Estimated by a model fitted to DFT

Q: What does surrogate DFT-HSE06 give for Al on Si's site next to Ba on C's site in 4H-SiC (P63mc)?
A: The binding energy (positive if they attract) (Fermi level at mid-gap) is 0.74 eV.

Q: What does ML-predicted DFT-HSE06 give for Mo on Hf's site next to a vacancy of O in monoclinic HfO2 (P21/c)?
A: The binding energy (positive if they attract) (Mo_Hf(+2) + v_O(+2) → Mo_Hf–v_O(+4)) is -0.84 eV.

Task: estimate the ML-DFT-HSE06 result for a Cu–O defect pair (Cu_C–O_C) in C (Fd-3m).
Answer: binding energy (positive if they attract) (Fermi level at the valence band's top) 3.69 eV

Q: What does estimated DFT-HSE06 give for Re on Al's site next to interstitial Li in alpha-Al2O3 (R-3c)?
A: The binding energy (positive if they attract) (between neutral defects) is 2.5 eV.